Surrogate-model predictions

We ran estimated r2SCAN+rVV10 on bcc Nb (100) with a cubic YB6 (110) overlayer and found that its W_sep is 4.5 J m-2. We ran estimated r2SCAN+rVV10 on a Ce (001) coating on Sn-terminated 211 MAX-type Ti2SnC (0001) (remark: this method has passed no lab check, and failed one on pairs that react) and found that its W_sep is 2.8 J m-2. When P-3m1 PtTe2(0001) on I41/a CaZnF4(001) is calculated with estimated r2SCAN+rVV10 (remark: this method failed a lab check: work of separation), the W_sep is 0.3 J m-2. When P-3m1 HfTe2(0001) on Pm-3n V3Si(111) is calculated with estimated r2SCAN+rVV10, the W_sep is 2 J m-2. We ran estimated r2SCAN+rVV10 on a Sb (0001) coating on ZrO2 (110) (polar orthorhombic hafnia type) (remark: this method failed a lab check: a work of adhesion's change between two substrates) and found that its W_sep is 0.5 J m-2. We ran estimated r2SCAN+rVV10 on trigonal Tm2O2S (0001) with a fcc Pd (110) overlayer (remark: this method failed a lab check: work of separation) and found that its W_sep is 1.5 J m-2. We ran estimated r2SCAN+rVV10 on cubic Cu3VS4 (110) with a tetragonal CuGaS2 (110) overlayer and found that its W_sep is 0.8 J m-2. When WC-type ZrTe (10-10) with a hexagonal Pt2Si3 (0001) overlayer is calculated with estimated r2SCAN+rVV10, the W_sep is 1.3 J m-2.